Surrogate-model predictions

ferroelectric orthorhombic HfO2, W-on-Hf substitution next to W occupying one Hf site by ML-estimated HSE06 → binding energy (positive if they attract) (W_Hf(+2) + W_Hf(+2) → W_Hf–W_Hf(+4)) -0.26 eV